Approximate values: calculated results with some random noise added.

With the approximate DFT-r2SCAN functional, the upper bound to the energy barrier for migration in three dimensions for Au diffusing interstitially in rhombohedral lanthanum aluminium oxide (-1 charge state) works out to about 1.1 eV.
[approximate DFT-r2SCAN] The upper bound to the energy barrier for migration in three dimensions for V_Ge-mediated In_Ge diffusion in rutile germanium(IV) oxide (-5 charge state) (remark: The guest and the vacancy have formal charges of one sign, so they may repel, and be kept together only by the definition) is 2.68 eV.
Method: approximate DFT-r2SCAN; property: upper bound to the energy barrier for migration in three dimensions; structure: Au migration by the vacancy mechanism in Ti (P63/mmc, hcp, on Ti's site, paired with a vacancy of Ti); value: about 0.99 eV.
Approximate DFT-r2SCAN | S diffusing interstitially in θ-aluminum(III) oxide (-2 charge state) | upper limit on E_mig for (2 0 1) in-plane diffusion | about 3.93 eV
The upper bound to the energy barrier for migration in three dimensions obtained with approximate DFT-r2SCAN for P diffusing interstitially in orthorhombic yttrium(III) fluoride (+5 charge state) (remark: 1 of the search's elastic bands or relaxations gave no result, which could hide a lower path) is 3.41 eV.
The upper bound to the energy barrier for migration in three dimensions that approximate DFT-r2SCAN assigns to He diffusing interstitially in aluminium nitride (neutral) is 1.89 eV.
We report the approximate DFT-r2SCAN upper limit on E_mig for (0 0 1) in-plane diffusion for V_Ga-mediated Ge_Ga diffusion in β-gallium sesquioxide (-2 charge state) as 3.0 eV.
Result for Co diffusing interstitially in aluminium nitride (+1 charge state, unpaired electrons: 2), approximate DFT-r2SCAN level, upper bound to the energy barrier for migration in three dimensions: 2.02 eV.
We consider K diffusing interstitially in polar orthorhombic hafnium(IV) oxide (+1 charge state), for which the approximate DFT-r2SCAN upper limit on E_mig for (0 1 0) in-plane diffusion is about 1.60 eV.
If you need the upper bound to the energy barrier for migration in three dimensions for N diffusing interstitially in tetragonal tin(II) oxide (-1 charge state) (remark: In r2SCAN a form with the displaced host atom further from the guest, or the host further rearranged, lies up to 0.5 eV below the lowest compact form), approximate DFT-r2SCAN gives about 2.7 eV.
In the case of As diffusing interstitially in α-quartz germanium(IV) oxide (-1 charge state), the upper bound to the energy barrier for migration in three dimensions from approximate DFT-r2SCAN is about 2.0 eV.
